These calculated values have been blurred a little, so none is exact

According to approximate HSE06, the Al vacancy paired with the Hf_Al substitutional defect at nearest-neighbour distance in alpha-Al2O3 (remark: v_Al can rearrange into a lower defect) has a pair binding energy for a Fermi level at mid-gap of 1.76 eV.
According to approximate HSE06, a F atom occupying a N site beside a F atom occupying a N site in wurtzite GaN has a binding energy (positive if they attract) (F_N(+2) + F_N(+2) → F_N–F_N(+4)) of -1.87 eV.
According to approximate HSE06, a single Ga atom replacing Hf paired with Al at a site normally held by Zr at nearest-neighbour distance in HfZrO4 (Pc) (an ordered alloy) (remark: some electrons of Al_Zr–Ga_Hf(-4) may be the host's own; the host may rearrange around Al_Zr–Ga_Hf(-4); some electrons of Ga_Hf(-3) may be the host's own; the host may rearrange around Ga_Hf(-3)) has a fixed-charge binding energy for Al_Zr(-1) + Ga_Hf(-3) → Al_Zr–Ga_Hf(-4) of -0.04 eV.
According to approximate HSE06, the first-neighbour pair formed by an interstitial H atom and Ti substituting for Si in beta-Si3N4 (P63/m) has a binding energy evaluated at mid-gap of 0.14 eV.
According to approximate HSE06, a complex of a Ge atom occupying a Si site and Mg in place of one Si atom in α-quartz SiO2 has a binding energy of the -1 complex of -0.48 eV.
At the approximate HSE06 level, the Be_Ga-Se_As complex in zinc-blende GaAs shows a defect-pair binding energy for Be_Ga(-1) + Se_As(+1) → Be_Ga–Se_As(0) of 0.36 eV.
At the approximate HSE06 level, a single O vacancy and the O vacancy on neighbouring sites in bixbyite Y2O3 shows a pair binding energy at total charge +1 of 0.41 eV.
According to approximate HSE06, the 1NN complex of N on the O sublattice with C on the O sublattice in ferroelectric orthorhombic HfO2 has a binding energy (attraction positive) for C_O(0) + N_O(-1) → C_O–N_O(-1) of 1.12 eV.
According to approximate HSE06, the S-on-O substitution and In occupying one Ga site on neighbouring sites in β-Ga2O3 (C2/m) has a complex binding energy, In_Ga(0) + S_O(+2) → In_Ga–S_O(+2) of -0.33 eV.
At the approximate HSE06 level, a V_O vacancy beside a F atom occupying an O site in rutile SnO2 (P42/mnm) shows a fixed-charge binding energy for F_O(+1) + v_O(+2) → F_O–v_O(+3) of -0.63 eV.
At the approximate HSE06 level, a complex of a vacant O site and a H_i interstitial in tetragonal SrTiO3 (I4/mcm) (remark: sensitive to the host's soft mode; the perfect host can distort, which the reference lacks; the atom fills the vacancy) shows a complex binding energy for total charge +1 of 2.39 eV.
At the approximate HSE06 level, a C atom occupying a B site beside substitutional C on the B sublattice in c-BN (remark: some electrons of C_B–C_B(-4) may be the host's own; C_B–C_B(-4) may not be converged) shows a complex binding energy for total charge -4 of 0.8 eV.
According to approximate HSE06, the 1NN complex of a vacancy left by a missing Mo atom with a vacancy left by a missing S atom in 2H-MoS2 has a complex binding energy, v_Mo(0) + v_S(0) → v_Mo–v_S(0) of 1.73 eV.
According to approximate HSE06, B on C's site next to interstitial H in zinc-blende SiC has a binding energy when E_F lies at the conduction band's bottom of 0.97 eV.
According to approximate HSE06, Pt substituting for Si next to S on the Si site in diamond cubic Si (Fd-3m) has a complex binding energy, Pt_Si(0) + S_Si(+1) → Pt_Si–S_Si(+1) of 1.27 eV.
At the approximate HSE06 level, a S atom occupying a P site next to the In vacancy in zinc-blende InP (F-43m) (remark: S_P–v_In(+1) can rearrange into a lower defect; S_P–v_In can rearrange into a lower defect; v_In(0) can rearrange into a lower defect; the host may rearrange around v_In(0); v_In can rearrange into a lower defect) shows an energy gain upon S_P(+1) + v_In(0) → S_P–v_In(+1) of 0.34 eV.
According to approximate HSE06, a complex of Zn on the In sublattice and Hf at a site normally held by In at nearest-neighbour separation in bixbyite In2O3 has a binding energy of the +1 complex of -0.09 eV.
According to approximate HSE06, Al on Sc's site next to Zr on Sc's site in C-type Sc2O3 has a pair binding energy at total charge -1 of 0.33 eV.
At the approximate HSE06 level, a nearest-neighbor pair of N replacing an O atom and a Ga_Sn substitution in litharge-type SnO shows a neutral-state association energy of 0.35 eV.
At the approximate HSE06 level, the C_O-Sr_Zr complex in monoclinic ZrO2 (remark: the host may rearrange around C_O(+4)) shows a complex binding energy for total charge +2 of 2.38 eV.
According to approximate HSE06, a complex of a Sr_La substitution and an oxygen vacancy in rhombohedral LaAlO3 (R-3c) has a binding energy (positive if they attract) (Sr_La(-1) + v_O(+1) → Sr_La–v_O(0)) of 0.16 eV.
At the approximate HSE06 level, interstitial H next to interstitial H in zinc-blende GaP (F-43m) shows an energy released by the reaction H_i(-1) + H_i(+1) → H_i–H_i(0) of 2.21 eV.
According to approximate HSE06, Ca on Al's site next to Li on Al's site in wurtzite AlN has a binding energy with pair and constituents neutral of 1.38 eV.
At the approximate HSE06 level, the O vacancy beside substitutional N on the O sublattice in hexagonal GeO2 (remark: N_O–v_O(-1) has rearranged away from the named sites) shows a pair binding energy for a Fermi level at the conduction band's bottom of 0.56 eV.